Surrogate-model predictions

Fm-3m Th(111) on C2/c ZnSiO3(100) | estimated r²SCAN+rVV10 (remark: this method failed a lab check: work of separation) | ideal work of separation 2.43 J/m2